Machine-learning estimates, not calculations

formula & theory & remark & work of separation per unit area [J m-2] \\
\hline
Fm-3m TiN(100) on Pnnm In4Se3(010) & ML-predicted r2SCAN+rVV10 & this method failed a lab check: work of separation & 0.46 \\
Pm-3m HfRu(100) on P4/mbm Nb3B2(100) & ML-predicted r2SCAN+rVV10 & - & 5.92 \\
P42/mnm IrO2(100) on R-3m SrZrN2(10-14) & ML-predicted r2SCAN+rVV10 & this method failed a lab check: work of separation & 1.82 \\
cubic TiTc(110)/hexagonal TaSi$_2$(10$\bar{1}$0) junction & ML-predicted r2SCAN+rVV10 & - & 4.16 \\
cubic Ni$_3$Ge(110)/cubic NbFeSb(110) junction & ML-predicted r2SCAN+rVV10 & this method failed a lab check: work of separation & 4.12 \\
hexagonal Ti$_3$SiC$_2$(0001)/orthorhombic BaI$_2$(001) junction & ML-predicted r2SCAN+rVV10 & this method failed a lab check: work of separation & 1.05 \\
P63/mmc La(0001) on Fm-3m RbCl(100) & ML-predicted r2SCAN+rVV10 & this method failed a lab check: work of separation & 0.3 \\
rhombohedral PdCoO$_2$(0001)/orthorhombic Ru$_5$Si$_3$(100) junction & ML-predicted r2SCAN+rVV10 & - & 4.91 \\
cubic Co$_2$MnAl(100)/hexagonal Zr(0001) junction & ML-predicted r2SCAN+rVV10 & - & 4.46 \\
P-4m2 InGaAs2(001) [zincblende (100)] on F-43m CuI(110) & ML-predicted r2SCAN+rVV10 & - & 0.38 \\
tetragonal WSi$_2$(001)/orthorhombic Si$_2$CN$_4$(100) junction & ML-predicted r2SCAN+rVV10 & this method failed a lab check: work of separation & 1.88 \\
orthorhombic BiF$_3$(010)/cubic YPtSb(100) junction & ML-predicted r2SCAN+rVV10 & - & 1.04 \\
trigonal NiTe$_2$(0001)/cubic TmAu(110) junction & ML-predicted r2SCAN+rVV10 & - & 1.7 \\
cubic Ca$_3$PN(110)/cubic ScAuSn(110) junction & ML-predicted r2SCAN+rVV10 & - & 1.5 \\
cubic Na(110)/hexagonal Y$_5$Si$_3$(10$\bar{1}$0) junction & ML-predicted r2SCAN+rVV10 & - & 1 \\
Fd-3m YIr2(111) on P-6m2 WC(10-10) & ML-predicted r2SCAN+rVV10 & - & 4.04 \\